Compound & Space group & System & Theory & Result \\
\hline
Ti$_8$C$_3$N$_2$ & C2/m & - & ML-DFT (r2SCAN) & reflectivity at 450 nm 43.8 % \\
Ba2ZnSbN & P21/m & at 300 K & ML-r²SCAN+rVV10 & κ$_L$ at 100 nm grain size 1.64 W/(m·K) \\
Y5Rh2Sn & I4/mcm & - & ML-DFT (r2SCAN) & imaginary dielectric function ε$_2$ (interband only) at 1 eV 32.4 \\
orthorhombic Ni$_2$Ge(100) on cubic AlAs(110) & - & - & ML-r²SCAN+rVV10 & shortest nearest-neighbor distance across the interface 2.27 Å \\